Surrogate-model predictions

When Pnma HfSi(001) on Fm-3m Th(100) is calculated with ML-r2SCAN+rVV10, the interfacial work of separation is 2.55 J m⁻². When Pnma PdGe(111) on Pm-3m LaSn3(100) is calculated with ML-r2SCAN+rVV10, the interfacial work of separation is 2.14 J m⁻². We ran ML-r2SCAN+rVV10 on Ni3S2(10-11) deposited on ScGe(001) and found that its interfacial work of separation is 1.63 J m⁻². We ran ML-r2SCAN+rVV10 on TiB(001) deposited on Ac(100) and found that its interfacial work of separation is 2.32 J m⁻². When SrPd5(0001) deposited on InTaO4(010) is calculated with ML-r2SCAN+rVV10 (remark: this method failed a lab check: work of separation), the interfacial work of separation is 1.62 J m⁻². We ran ML-r2SCAN+rVV10 on Pm-3m KMgF3(100) on Cmc21 Bi2SiO5(100) and found that its interfacial work of separation is 1.04 J m⁻². When RuAl(100) deposited on Ti2O(10-10) is calculated with ML-r2SCAN+rVV10, the interfacial work of separation is 6.81 J m⁻². We ran ML-r2SCAN+rVV10 on F-43m GaAs(110) on P63/mmc Zr2N2S(0001) and found that its interfacial work of separation is 0.57 J m⁻². When CoPt(001) deposited on V3Sn(100) is calculated with ML-r2SCAN+rVV10, the interfacial work of separation is 4.59 J m⁻². When TiB2(10-12) deposited on CsAu(110) is calculated with ML-r2SCAN+rVV10 (remark: this method failed a lab check: work of separation), the interfacial work of separation is 1.33 J m⁻². We ran ML-r2SCAN+rVV10 on P63/mmc AlTi4N3(0001) on Im-3m Fe(111) and found that its interfacial work of separation is 4.49 J m⁻². We ran ML-r2SCAN+rVV10 on Ga4GeO8(001) deposited on ZnO(0001)B and found that its interfacial work of separation is 1.71 J m⁻².